Estimates, from a fitted model

ML-estimated room-temperature thermal conductivity [W/(cm K)]
AlPOsS6: 0.051
Fe0.85As0.15S4V2: 0.0322
RbLu(WS4)2: 0.0155
BaTb2CdO5: 0.0165
Ag3SbS4: 0.00487
Mg3Sc2Ga6Se3O21: 0.0197
Tl6SSn4: 0.084
CuSbOCl2: 0.0086